ZnCdSe (Zn content 56.25%)/InGaAs (In content 56.25%) interface on InP(110) by ML-HSE06+SOC (remark: this method failed a lab check) -> electron barrier from Zn0.5625Cd0.4375Se into In0.5625Ga0.4375As -0.2 eV
C49-TiSi2/GaN(0001) stack by ML-r2SCAN with HSE06 band edges (remark: this method failed a lab check) -> n-SBH 0.5 eV
tetragonal Ti4ZnGa5 [P4/m, no. 83], neutral titanium monovacancy, Ti-rich by ML-r²SCAN -> ΔEf 2.0 eV
Fd-3m C(100) on Pnma NaMgF3(001) by ML-r2SCAN+rVV10 with HSE06 band edges -> hole barrier from C into NaMgF3 4.6 eV
CsNaLiAs [P21/m], (010) surface by ML-r²SCAN -> surface energy σ 0.3 J m⁻²
cubic PS3 [I213, no. 199] by ML-HSE06 -> predicted band gap 3.3 eV
film of PbF2(111) [Fm-3m] on Si3Ge(112) [P-4m2] [diamond structure (110)] by ML-r2SCAN+rVV10 with HSE06 band edges -> hole barrier from PbF2 into Si3Ge -3.3 eV
NiAl(110)/ML WSi2N4 contact by ML-r2SCAN+rVV10 -> work of separation without relaxation 0.3 J m⁻²